A fitted model's guesses for known or invented materials (not simulated directly):

When amorphous Si0.53La0.42Sr0.05O1.74 is calculated with an ML model of a learned potential, the density is 4.31 g cm⁻³. When amorphous Si82Y13Sc5 oxynitride with 7% N is calculated with an ML model of a learned potential, the density is 2.69 g cm⁻³. We ran an ML model of a learned potential on amorphous As0.42Te0.41Se0.17 and found that its density is 5.06 g cm⁻³. When amorphous Y45Al38Ta8Sb9 oxide is calculated with an ML model of a learned potential, the density is 4.72 g cm⁻³. When amorphous Sb16Al20Se64 is calculated with an ML model of a learned potential, the density is 4.50 g cm⁻³. When amorphous Si0.93Ti0.04Mg0.03Ox is calculated with an ML model of a learned potential, the density is 2.17 g cm⁻³. When amorphous Se0.81Sb0.11Ge0.08 is calculated with an ML model of a learned potential, the density is 4.41 g cm⁻³. We ran an ML model of a learned potential on amorphous V6Si6S58As30 and found that its density is 2.80 g cm⁻³. We ran an ML model of a learned potential on amorphous As15Ga9S76 and found that its density is 2.60 g cm⁻³. When amorphous Se60Te40 is calculated with an ML model of a learned potential, the density is 4.92 g cm⁻³. We ran an ML model of a learned potential on amorphous Se0.64Ga0.29S0.07 and found that its density is 4.34 g cm⁻³. When amorphous titanium silicon yttrium oxynitride (Ti0.52Si0.45Y0.03O1.84N0.097) is calculated with an ML model of a learned potential, the density is 3.22 g cm⁻³.